ML estimates for possibly hypothetical materials (not first-principles results):

ML-r2SCAN+rVV10 run on BL HfNBr (SG #59) (remark: this method failed a lab check) finished: W_sep = 0.254 J m-2
ML-r2SCAN+rVV10 run on bilayer Ca2CuO2Cl2 (remark: this method failed a lab check) finished: W_sep = 0.308 J m-2
ML-r2SCAN+rVV10 run on two-layer GeH slab (remark: this method failed a lab check) finished: W_sep = 0.219 J m-2
ML-r2SCAN+rVV10 run on two-layer As2S3 slab (remark: this method failed a lab check) finished: W_sep = 0.261 J m-2